ZrZn2 on In2AsP(001); ML-DFT-r2SCAN; interface energy -0.1 J/m²
Ba4Ca2Bi6Te3Pd10 (Cmcm); ML-r²SCAN+rVV10; bulk modulus 66 GPa
Cs3K3B5Pd3C8 (P2); ML-DFT-r2SCAN; predicted band gap 0.0 eV
monoclinic RbVI4 (No. 12); ML-r²SCAN+U+rVV10; predicted band gap 0.6 eV
β-Ga2O3(010) contacted by ZrPd3; ML-r²SCAN with HSE06 band edges (remark: this method failed a lab check); electron barrier 0.4 eV
monoclinic Sr3Mn8Tc6Ag5O40 (No. 12); ML-DFT-HSE06; predicted band gap 0.0 eV
amorphous Ti43Y37Si20 oxide; ML-DFT-r2SCAN (remark: a learned potential made the glass); predicted gap with tail states 3.3 eV
orthorhombic In12Ga11Si2P23 (No. 25); ML-r²SCANh; formation energy -0.4 eV/atom
I-42d ZnSiAs2(110) on P21/c TaON(100); ML-r²SCAN+rVV10 with HSE06 band edges; valence offset (film less substrate) 2.4 eV
amorphous Ga41Ge12Se42Te5; ML-r²SCAN with HSE06's shift (remark: a learned potential made the glass; this method failed a lab check); predicted Tauc gap 1.2 eV
hexagonal HoSBi (No. 186); ML-DFT-r2SCAN; resistivity at 300 K 45 μΩ cm
glassy Al0.55Ba0.45O1.28; ML-r²SCAN+rVV10 (remark: a learned potential made the glass); formation energy -3.2 eV/atom
bixbyite Ho2O3(100)/tetragonal MgAs4(101) heterostructure; ML-r²SCAN+rVV10 with HSE06 band edges (remark: 4f levels left out); valence offset (film less substrate) -2.6 eV
tetragonal YBiO2F2 (No. 115); ML-DFT-r2SCAN (remark: without LO-TO splitting); highest zone-center phonon 491 cm-1
triclinic MgGaAlTe2Se2 (No. 1); ML-r²SCAN+rVV10; hole mass 0.8 m_e
KGe10MoSi8Se4 (P3m1); ML-DFT-HSE06; predicted band gap 0.5 eV
glassy S0.41Ge0.27Se0.18Te0.14; ML-r²SCAN with HSE06's shift (remark: a learned potential made the glass; this method failed a lab check); predicted Tauc gap 1.6 eV
monoclinic WN2O7 (No. 4); an ML model of an optimally tuned hybrid with spin-orbit coupling; predicted band gap 4.8 eV
monoclinic Zr6In2N (No. 12); ML-DFT-HSE06; predicted band gap 0.0 eV
monoclinic Ag2VTe3 (No. 12), single Ag ↔ V site swap, charge: 0; ML-DFT-r2SCAN; energy to exchange two nearby atoms 0.8 eV
monoclinic Rb4As2Se5 (No. 8); ML-r²SCAN+rVV10; electron effective mass 0.9 m_e
tetragonal Li4UO5 (No. 87), Ce-for-Li substitution, in the growth that favours it most; ML-r²SCAN with HSE06 band edges (remark: further charges may be stable); formation energy with Fermi level in mid gap 1.2 eV
ZnO(0001) contacted by V2H; ML-r²SCAN with HSE06 band edges (remark: this method failed a lab check); electron barrier -0.3 eV
monoclinic SrCuSi2 (No. 11); ML-DFT-r2SCAN; predicted band gap 0.0 eV